Approximate values: calculated results with some random noise added.

The approximate HSE06 hybrid DFT energy of segregation to the interface from within GaAs for B_Ga or B_In at the In0.25Ga0.75As/GaAs(001) interface (incorporated dose: 1.56x10^14 at/cm2) is about 0.0 eV.
The entry for diffusion of interstitial Ge in zircon-type ZrSiO4 (q=0) records the approximate r2SCAN meta-GGA activation barrier for 3D migration (upper bound) as about 0.78 eV.
The change in electron barrier height (ΔΦ_B,n) for the Sb-for-Si substitution in layer 2 of a-Ti0.50Si0.50/Si interface sample 14 (site 3, NN: 2 Ti + 4 Si), according to approximate HSE06 with spin–orbit coupling, is about 0.00 eV.
The value we adopt for the approximate HSE06 with spin–orbit coupling barrier height for electrons going from the first layer to the second layer of GaSb/In0.6875Ga0.3125As0.6875Sb0.3125 on InAs(001) is -0.67 eV.
The short answer is that the approximate PBE0 pair binding energy (positive = bound) for (Y_Zr-H_i)^{0} from Y_Zr^{-} + H_i^{+} for the H-Y pair (H_i–Y_Zr) in ordered Hf0.5Zr0.5O2 (Pc, #7, alloy with ordered site occupancy) is about 0.34 eV.
The approximate r²SCAN+rVV10 with HSE06 band edges number for the barrier height for electrons going from the bottom layer to the top layer of PbBi2Te4 on Bi2Te2S is 0.09 eV.
We report the approximate r²SCAN (VASP, relaxed, spin orbit: False) dopant segregation energy referenced to the bulk for sample 3 of the contact of amorphous Ni0.50Si0.50 on silicon with Si replaced by In at plane 3, site 4 (4 Si neighbours) as about -0.6 eV.
Next is Ru migration by the interstitial mechanism in GeO2 (P3121, α-quartz, charge +2, unpaired electrons: 2) (remark: If the spin changes on the way, to 4 unpaired electrons, the barrier in r2SCAN could be as low as 0.44 eV; If the spin changes on the way, to 4 unpaired electrons, the barrier in HSE06 could be as low as 0.42 eV), where approximate r2SCAN meta-GGA puts the activation barrier for 3D migration (upper bound) at about 1.87 eV.
Density functional theory with approximate r2SCAN meta-GGA puts the energy of segregation to the interface from within In0.5Ga0.5P for Sb replacing P at the interface between In0.5Al0.5P and the In0.5Ga0.5P(001) substrate (incorporated dose: 1.55x10^14 at/cm2) at 0.0 eV.
Note that the approximate r²SCAN+rVV10 with HSE06 band edges barrier height for holes going from the bottom layer to the top layer for the BiI3/BiClTe vdW heterojunction (remark: this method failed a lab check: barrier for holes) is 0.57 eV.
For the barrier height for holes going from the film to the substrate for the cubic HgF2(100)/cubic SrS(100) interface, the approximate r²SCAN+rVV10 with HSE06 band edges value is -1.9 eV.
Approximate r2SCAN meta-GGA puts the unrelaxed interfacial separation energy per unit area for a crystalline TaWN2 electrode on amorphous ZrO2, with 4.5 O/nm² at the interface (remark: a learned potential made the glass) at about 4.85 J/m^2.
Approximate r²SCAN+rVV10 with HSE06 band edges | Cmcm BaZnOS(010) on Fd-3m Ge(100) | barrier height for electrons going from the substrate to the film | 0.96 eV
System: tetragonal ZnSiAs2(100)/monoclinic HfSe3(001); functional: approximate r²SCAN+rVV10; work of separation: 0.10 J/m^2.
For the change in electron barrier height (ΔΦ_B,n) of Ga for Si in the film (site 8, with 7 Ti and 2 Si as neighbours) at a contact of amorphous Ti0.50Si0.50 on Si, sample 23, approximate r²SCAN (VASP, relaxed) yields about -0.12 eV.
In the case of the Sr-Si pair (Sr_La–Si_Al) in rhombohedral LAO (R-3c, #167), the pair binding energy (positive = bound) for (Si_Al-Sr_La)^{0} from Si_Al^{+} + Sr_La^{-} from approximate r2SCAN meta-GGA is about 0.31 eV.
For the Si-Mg pair (Si_Hf–Mg_Hf) in ordered Hf0.5Zr0.5O2 (Pc, #7, alloy with ordered site occupancy), we find the approximate HSE06 hybrid DFT metastable transition level ε(2-/3-) measured down from the CBM to be about 0.3 eV.
Entry for monolayer SnO on PtTe2: approximate r²SCAN+rVV10 unrelaxed separation energy per unit area = about 0.16 J/m^2.
